ML estimates for materials that may not exist (not simulated directly).

ML-r2SCAN gives the (001) facet of Pt3CTe [P2_1/c] a surface energy of 0.34 J/m².

ML-r2SCAN with HSE06's shift predicts that amorphous Al48Hf28Zr24 oxide (remark: a learned potential made the glass; this method failed a lab check) has a predicted Tauc gap of 5.48 eV.